## Al2RhSe5 [R-3m]
ML-r2SCAN+rVV10 results
formation energy per atom: -0.69 eV per atom

## Ti (0001)–sinoite-structured Si2N2O (010) interface
ML-r2SCAN+rVV10 results
remark: this method failed a lab check
work of separation: 3.64 J/m²